Machine-learning estimates, not calculations

Crystal  Theory  Remark  Work of separation [J/m²]
Ni₂In₃ (101̄0)/LiNbO₂ (0001) interface  ML-estimated r²SCAN+rVV10  this method failed a lab check: work of separation  1.2
P63/mmc Mg(10-11) on F-43m NbRuSb(110)  ML-estimated r²SCAN+rVV10  this method failed a lab check: work of separation  2.1
Cr₂AlC (101̄0)/SrNb₄O₆ (001) interface  ML-estimated r²SCAN+rVV10  -  1.1
Fm-3m ThSe(100) on R-3m RbSmS2(0001)  ML-estimated r²SCAN+rVV10  this method failed a lab check: work of separation  0.2